Machine-learning estimates for materials that may not exist (not simulated directly):

ML-DFT-HSE06 run on monoclinic C10H8O8Zn (space group C2/c, monoclinic) finished: low-frequency dielectric constant = 5.03
ML-HSEsol run on AgTlSi2Se6 (space group Cc) finished: low-frequency dielectric constant = 11.9
ML-DFT-r2SCAN run on double perovskite LiLa2TaO6 finished: low-frequency dielectric constant = 32.2
ML-r2SCAN+U and HSE06 run on cubic Au1 Co1 F22 Sn4 (space group P2_13, cubic) finished: low-frequency dielectric constant = 5.78
ML-HSEsol run on triclinic Ge1 O18 Sb4 Ti5 (space group P-1, triclinic) finished: low-frequency dielectric constant = 35.6
ML-DFT-r2SCAN run on monoclinic Cs3 F7 Ge1 (space group C2/c, monoclinic) finished: low-frequency dielectric constant = 7.1
ML-DFT-r2SCAN run on Sr2SeF2 (space group P-3m1) finished: low-frequency dielectric constant = 8.8
ML-r2SCAN+U and HSE06 run on tetragonal Mn2 O4 Si1 (space group P4_322, tetragonal) finished: low-frequency dielectric constant = 10.4
ML-DFT-r2SCAN run on monoclinic Bi11 O24 Y5 (space group C2, monoclinic) finished: low-frequency dielectric constant = 32.3
ML-r2SCAN and r2SCAN+rVV10 run on monoclinic Ba2 Hf1 Te4 (space group P2_1/m, monoclinic) finished: low-frequency dielectric constant = 11.7
ML-r2SCAN+U and HSE06 run on monoclinic Cs2 Mn1 O12 P4 (space group P2_1/c, monoclinic) finished: low-frequency dielectric constant = 6.17
ML-r2SCAN+U run on AlNb3O6 (space group P1) finished: low-frequency dielectric constant = 15.1